Estimated by a model fitted to DFT

[ML-estimated HSE06] zinc-blende SiGe, Au_Si-Ba_Si pair, an ordered alloy (remark: shallow levels aren't counted): distance of the -1/-2 level below the conduction band = 0.27 eV
[surrogate DFT-HSE06] diamond cubic Si (Fd-3m), interstitial Cl next to interstitial vanadium (V, which isn't a vacancy) (remark: shallow levels aren't counted): (0/+1) charge transition level below the CBM = 0.41 eV